Neural-network predictions for possibly hypothetical materials:

Task: estimate the ML model of a dielectric-dependent hybrid + SOC result for SrHf0.5Sn0.5O3/YLuO3 grown on SrTiO3(001) (remark: this method failed a lab check).
Answer: VBO (SrHf0.5Sn0.5O3 relative to YLuO3) -1.15 eV

Task: estimate the ML-r²SCAN+rVV10 result for AgInSi2As4(100) (No. 82) (from the bulk band edges).
Answer: valence band maximum below the vacuum level 5.00 eV

Task: estimate the ML-r²SCAN+U result for orthorhombic Pr2NiO4 (No. 64).
Answer: bulk modulus B 151 GPa

Task: estimate the ML-DFT-r2SCAN result for LaIr2 on top of InAlAs2(001).
Answer: interfacial energy 0.16 J/m^2

Task: estimate the ML-DFT-r2SCAN result for a dilute Nb impurity in bct In.
Answer: heat of solution ΔH_sol from the pure element 1.20 eV

Q: What does ML-DFT-r2SCAN give for the Cu host with S solute at T = 400 K?
A: The ΔG_seg at grain boundaries is -1.04 eV.

Task: estimate the ML-r²SCAN+rVV10 result for C6H18I2N2(110) (No. 14).
Answer: surface energy γ 0.15 J/m^2

Task: estimate the ML-DFT-r2SCAN result for amorphous SiO2/HfO2 with a mixed-oxide dipole layer (50% Be, 50% Ti) (remark: a learned potential made the glass; this method failed a lab check; the HfO2 is largely crystalline).
Answer: change in threshold voltage 0.030 V

Q: What does ML-DFT-r2SCAN give for PtSn2 on top of CdSe(0001)?
A: The interfacial energy is 0.60 J/m^2.

Task: estimate the ML-r²SCAN with HSE06 band edges result for Br(O) in ordered Ga0.5Al1.5O3 (No. 148) (remark: further charges may be stable).
Answer: charge-state transition level (1+/0) referenced to the VBM 5.99 eV

Q: What does ML-r²SCAN with HSE06 band edges give for Ti3AlC2 on SiGe(001) (remark: this method failed a lab check)?
A: The n-type barrier height is 0.55 eV.

Task: estimate the ML-HSE06 + SOC result for InAs0.75P0.25/InP grown on GaAs(001) (remark: this method failed a lab check).
Answer: VBO (InAs0.75P0.25 relative to InP) 0.51 eV